tetragonal AgInS<sub>2</sub>(101) grown on rhombohedral RbHoO<sub>2</sub>(10-14), lattice match 2 | ML-r2SCAN+rVV10 with HSE06 band edges (remark: 4f levels left out) | valence offset (film less substrate) 0.4 eV
a-Ge<sub>32</sub>Se<sub>54</sub>S<sub>14</sub> | ML-r2SCAN+D3 (remark: a learned potential made the glass) | predicted gap without tail states 1.8 eV
NH4NaZnP2O7·3H2O (space group Cc) | ML-hybrid DFT (HSE06) | electronic permittivity 2.3
hexagonal Ag<sub>3</sub>Mg<sub>2</sub>Al (space group P6<sub>3</sub>/mmc) | ML-DFT (r2SCAN) | plasma frequency 5.8 eV